Rough figures, taken from calculations and perturbed at random.

This section concerns P63/mmc WS2(0001) on P42/mnm SnO2(101), whose work of separation per unit area in approximate r2SCAN+rVV10 is 0.54 J/m^2.
As for vacancy-mediated Ga diffusion on the Ge sublattice in Ge (Fd-3m, cubic, diamond-cubic, doubly negative, unpaired electrons: 1) (remark: The final single points moved r2SCAN's barrier by -0.14 eV, so it depends on the k-points, or on which electronic state a run finds; At the lowest form or the saddle a carrier is only weakly bound, and spreads over much of the supercell; The program warned of excitonic_instability at the lowest form or on the highest hop, so an electronic state may not be the lowest), the E_mig for 3D diffusion with approximate DFT-r2SCAN comes out at 0.0 eV.
For the interface segregation energy with respect to a bulk-like site in Si0.5Ge0.5 of Se in place of Ge or Si at the interface of Si0.5Ge0.5 on Ge(001) (1.55×10¹⁴ per cm²) (remark: the alloy is an ordered stand-in), approximate DFT-HSE06 yields about 0.1 eV.
System: a rhombohedral NiTiO3(0001)/rhombohedral Bi2Se3(0001) heterostructure; functional: approximate r2SCAN+rVV10 with HSE06 band edges; electron barrier from the substrate into the film: 3.80 eV.
We report the approximate DFT-HSE06 highest solute-jump saddle-point energy Esp for vacancy-mediated S diffusion on the O sublattice in HfO2 (Pca21, orthorhombic, polar orthorhombic, doubly positive) as about 0.66 eV.
The approximate DFT-r2SCAN number for the segregation energy per defect of a Σ13(510) grain boundary in Cu with a vacancy at the loose site and substitutional S at the tight site is -0.6 eV.
This section concerns Cd substituting for Ga or In at the In0.5Ga0.5P/GaAs(001) interface (sheet concentration of 1.56×10¹⁴ atoms/cm²), whose interface segregation energy with respect to a bulk-like site in In0.5Ga0.5P in approximate DFT-HSE06 is -0.2 eV.
According to approximate HSE06 + spin-orbit coupling, the electron barrier from the first layer into the second layer for the In0.375Al0.625As/GaAs0.3125Sb0.6875 heterojunction (substrate: InP(001)) equals about 0.04 eV.
With the approximate DFT-HSE06 functional, the complex binding energy (neutral defects, > 0 is attractive) for an Al–Ta defect pair (Al_Sn–Ta_Sn) in rutile SnO2 works out to about 2.85 eV.
Density functional theory with approximate DFT-r2SCAN puts the vacancy formation energy for vacancy-mediated Au diffusion on the Al sublattice in Al (Fm-3m, cubic, fcc) at about 0.2 eV.
The approximate r2SCAN+rVV10 with HSE06 band edges number for the hole barrier from the bottom layer into the top layer of MoSSe/antimonene bilayer (remark: this method failed a lab check: barrier for holes) is 0.24 eV.
